Surrogate-model predictions for materials that may not exist (not calculations)

With ML-r2SCAN+rVV10 with HSE06 band edges, we obtain for the orthorhombic disilicon dinitride oxide (010)/cubic barium stannate (100) interface a CBO (Si2N2O − BaSnO3) of 4.87 eV.